Machine-learning estimates, not calculations

4H-SiC, Ga_Si substitution next to Sr in place of one C atom; estimated HSE06 (remark: shallow levels aren't counted); E(0/-1) − E_VBM: 1.74 eV
zinc-blende GaP, W on Ga's site next to interstitial Li; surrogate HSE06 (remark: shallow levels aren't counted); +2/+1 charge-state transition energy above the VBM: 1.05 eV
wurtzite GaN in P63mc, Mn on Ga's site next to P on N's site; surrogate HSE06 (remark: shallow levels aren't counted); 0/-1 level, VBM-referenced: 2.12 eV
HfZrO4 in Pc, nearest-neighbor pair of Zn substituting for Hf and Ti in place of one Hf atom, an ordered alloy; ML-predicted HSE06 (remark: shallow levels aren't counted); energy of the -1/-2 transition above the valence band top: 1.22 eV
C in Fd-3m, Sb on C's site next to vanadium (V, which isn't a vacancy) on C's site; estimated HSE06 (remark: shallow levels aren't counted); transition level above valence band (+2/+1): 1.24 eV
monoclinic HfO2, F_O-Cu_i complex; estimated HSE06 (remark: shallow levels aren't counted); ε(0/-2) − E_V: 5.37 eV
β-Si3N4, one Ti atom in place of a host Si atom immediately neighbouring a single Na interstitial; estimated HSE06 (remark: shallow levels aren't counted); location of ε(-1/-2) above the valence band edge: 5.49 eV
silicon, first-neighbour pair formed by substitutional P on the Si site and an extra Co atom between lattice sites; ML-HSE06 (remark: shallow levels aren't counted); +2/+1 level relative to the VBM: 0.6 eV
low quartz (SiO2), nearest-neighbor pair of a vacancy on the Si site and Zn at a Si site; ML-HSE06 (remark: shallow levels aren't counted); 0/-1 charge-state transition energy above the VBM: 2.27 eV
2H-WS2 in P63/mmc, nearest-neighbour configuration of the K_i defect and Sn substituting for W; ML-predicted HSE06 (remark: shallow levels aren't counted); thermodynamic charge transition level (0/-1) from the valence band: 0.11 eV
cuprite Cu2O, Ge_Cu-Cr_i complex; surrogate HSE06 (remark: shallow levels aren't counted); transition level above valence band (+1/0): 1.64 eV
wurtzite AlN, complex of a Na atom occupying an Al site and an extra, interstitial N atom; ML-HSE06 (remark: shallow levels aren't counted); energy of the -1/-2 transition above the valence band top: 3.6 eV
rutile SnO2, silicon in place of one oxygen atom paired with a hydrogen atom at an interstitial site; ML-HSE06 (remark: shallow levels aren't counted); +5/+3 level relative to the VBM: 1.08 eV
hafnon, HfSiO4, In_Hf-Na_i pair; surrogate HSE06 (remark: shallow levels aren't counted); ε(+1/0) − E_V: 0.11 eV
rhombohedral perovskite LaAlO3, complex of a Nb atom occupying an Al site and a Re_La substitution; ML-predicted HSE06 (remark: shallow levels aren't counted); location of ε(-1/-2) above the valence band edge: 4.95 eV